Throughout this document, values are a machine-learned model's estimates of what the named functional would produce, not calculations or measurements. Some random noise has been added.

The ML-predicted r2SCAN interface segregation energy (referenced to the dopant inside the semiconductor, negative if the best interface site attracts it) for an interstitial O atom at the buried interface of VRh-covered Ge(111) (remark: an idealized interface) is -1.2 eV.
The ML-predicted r2SCAN+rVV10 functional places the relaxed work of separation for the Pt3Sn(111)/thortveitite-type Y2Si2O7(110) boundary decorated with H at a coverage of 0.88 ML (remark: this method failed a lab check: a work of adhesion's change between two substrates) at 0.9 J/m².
The entry for Mg on the Si sublattice and an interstitial Mn atom on neighbouring sites in SiGe (F-43m) records the ML-predicted HSE06 binding energy (separated minus paired, all defects neutral) as 1.93 eV.
For an interstitial Cl atom sitting between the Gd3Si5 film and the SiGe(001) surface (remark: an idealized interface), the interface segregation energy expected from ML-predicted r2SCAN is -5.12 eV.
Within ML-predicted r2SCAN, the segregation energy per dopant atom for BaSi (relaxed from COD 2311051) on Si(001) with the W_i defect at the interface (remark: an idealized interface) comes to -1.4 eV.
At the ML-predicted HSE06 level, the trap binding energy (last interstitial only, all species neutral, positive if trapped) for the defect in germanium made by adding one Pd atom in an interstitial position to a vacancy with two In on neighbouring lattice sites is 2.40 eV.
In this work, the binding energy (energy released when two neutral defects form a neutral pair) for the defect formed when the N vacancy captures Mn at an interstitial site in bulk hexagonal BN at the ML-predicted HSE06 level is 3.6 eV.
Using ML-predicted HSE06, we find that the association energy (energy released on pairing, with all species neutral) for Ba on the Ga sublattice paired with a vacancy left by a missing Ga atom at nearest-neighbour distance in wurtzite GaN is 1.86 eV.
This section concerns substitutional Sb on the Zn site adjacent to interstitial Au in ZnSe (F-43m) (remark: all defects neutral), whose defect-defect binding energy in ML-predicted HSE06 is 1.9 eV.
Entry for TiN(001)/lithium niobate-type LiTaO3(11-20) with 12.3 atoms/nm² of F between film and substrate (remark: not checked against measurements): ML-predicted r2SCAN relaxed separation work = 0.5 J/m².
The ML-predicted HSE06 number for the defect binding energy (pair and separate parts all uncharged, positive means bound) of Mg on a host lattice site as a nearest neighbour of an extra F atom between lattice sites in Ge is about 1.7 eV.
The ML-predicted HSE06 value of the incremental interstitial binding energy for the Li interstitial bound to the Si2V cluster in germanium (remark: all defects neutral) is 1.6 eV.
